Machine-learning estimates, not calculations

Q: What does surrogate HSE06 give for tantalum on the hafnium site paired with titanium replacing a hafnium atom in HfO2 (Pca21)?
A: The energy released by the reaction Ta_Hf(-4) + Ti_Hf(-2) → Ta_Hf–Ti_Hf(-6) is -0.87 eV.

Q: What does ML-predicted HSE06 give for Cd on Ga's site next to Nb on In's site in InGaZnO4 (P2/m) (an ordered alloy)?
A: The energy lowering upon pairing, Cd_Ga(0) + Nb_In(+2) → Cd_Ga–Nb_In(+2) is 0.24 eV.

Task: estimate the ML-HSE06 result for the Cl_O-Mg_Zn pair in wurtzite ZnO.
Answer: neutral binding energy -0.11 eV

Q: What does ML-estimated HSE06 give for Al on the La sublattice immediately neighbouring the Fe_i defect in hexagonal La2O3?
A: The binding energy when E_F lies at mid-gap is 0.63 eV.